formula; symmetry; system; theory; remark; result
cubic Nb3Ru (331); Fm-3m, cubic; -; ML-DFT-r2SCAN; -; vacuum work function 4.04 eV
CaAlGe3; R-3m; (0001) surface; ML-DFT-r2SCAN; -; vacuum work function 4.06 eV
orthorhombic Ca2SnO4 (110); Cmce, orthorhombic; from the bulk band edges; ML-DFT-r2SCAN; -; ionization potential 5.85 eV
Au (100) (Fm-3m)/GaF3 (01-12) (R-3c); -; -; ML-r2SCAN+rVV10; this method failed a lab check; ideal work of separation 0.30 J/m²
triclinic LiLaGaPS3; P-1, triclinic; -; ML-DFT-HSE06; -; predicted energy band gap 2.12 eV
PdCoO2 (01-12) (R-3m)/ThCu2P2 (0001) (P-3m1) interface; -; -; ML-r2SCAN+rVV10 with HSE06 band edges; this method failed a lab check; φBn 0.06 eV
Hf3Th4Zr10Ni4; Im-3m; -; ML-DFT-r2SCAN; -; bulk modulus B0 91 GPa
amorphous Ga–Sn–Al–O (18.5 at.% Ga, 15.2 at.% Sn, 3.3 at.% Al and 63 at.% O); -; -; ML-DFT-r2SCAN; a learned potential made the glass; static k value 12.8
amorphous SeF (atomic ratio Se:F = 93:7, 2.484 g/cc); -; -; ML-r2SCAN+rVV10; a learned potential made the glass; Young's modulus 21.3 GPa
amorphous FeBP (atomic ratio Fe:B:P = 66:27:7); -; -; ML-DFT-r2SCAN; a learned potential made the glass; mass per unit volume 6.97 g/cm³
tetragonal Ta4WGeRe2 (001); I4/mcm, tetragonal; -; an ML model of the study of adsorption in HSE06+D4 (starting from r2SCAN's structures); -; N adsorption energy (HSE06+D4) -3.07 eV
junction between GaAs and AlxGa1−xAs (x = 0.25), coherently strained to (001)-oriented Zn0.625Cd0.375Se; -; -; ML-HSE06 + spin-orbit coupling; this method failed a lab check; band offset VBM(GaAs) − VBM(Al0.25Ga0.75As) 0.15 eV